Estimates for ideal, clean interfaces

{"compound": "Fm-3m InTe(110) on R-3m ScAlCO(01-12)", "method": "ML-predicted r2SCAN+rVV10", "remark": "this method failed a lab check: work of separation", "work of separation (WoS) [J/m²]": 0.69}
{"compound": "Al(001) on GeO2(100) (rutile structure)", "method": "ML-predicted r2SCAN+rVV10", "remark": "this method failed a lab check: a work of adhesion's change between two substrates", "interfacial cleavage energy [J/m²]": 1.86}